Task: estimate the ML-r²SCAN result for monoclinic Sc$_4$U$_2$Cu$_2$Pb$_2$O$_{17}$ (space group #4).
Answer: average electron effective mass 9 m0

Q: What does ML-r²SCAN give for rhombohedral LiRh(TiO$_3$)$_2$ (space group #148)?
A: The average electron effective mass is 3 m0.

Q: What does ML-r2SCAN+U+rVV10 give for monoclinic TlLa$_2$NiO$_6$ (space group #14)?
A: The average electron effective mass is 1.3 m0.

Q: What does ML-r2SCAN+U give for triclinic BaCoBiO$_5$ (space group #2)?
A: The average electron effective mass is 1.0 m0.

Q: What does ML-r2SCAN+rVV10 give for rhombohedral TlLaS$_2$ (space group #166)?
A: The average electron effective mass is 1.3 m0.

Q: What does ML-r2SCAN+rVV10 give for C11H21BrO4 (space group P21)?
A: The average electron effective mass is 5 m0.

Task: estimate the ML-r2SCAN+rVV10 result for orthorhombic C$_8$H$_{10}$Mg$_4$O$_{13}$ (space group #20).
Answer: average electron effective mass 6 m0

Q: What does ML-r²SCAN give for orthorhombic YOF (space group #62)?
A: The average electron effective mass is 1.3 m0.

Task: estimate the ML-r2SCAN+U result for monoclinic Mn$_2$O(AsO$_4$) (space group #15).
Answer: average electron effective mass 1.8 m0

Q: What does ML-r2SCAN+rVV10 give for orthorhombic Be(BH$_4$)F (space group #36)?
A: The average electron effective mass is 0.8 m0.

Q: What does ML-r2SCAN+U+rVV10 give for monoclinic AuCaMnBr$_6$ (space group #5)?
A: The average electron effective mass is 2.1 m0.

Task: estimate the ML-r²SCAN result for monoclinic LiLu$_2$SbTe$_8$Pb$_3$ (space group #7).
Answer: average electron effective mass 0.4 m0